| Formula | Method | Remark | Mass density [g/cc] |
|---|---|---|---|
| amorphous Al55Ta40B5 oxide | ML-r2SCAN+rVV10 | a learned potential made the glass | 5.51 |
| W0.52Mo0.48 metallic glass | ML-r²SCAN | a learned potential made the glass | 14.66 |
| amorphous Si53P22Na17B8 oxide | ML-r2SCAN+rVV10 | a learned potential made the glass | 2.29 |
| amorphous Zn78Ni10Ta12 | ML-r²SCAN | a learned potential made the glass | 8.97 |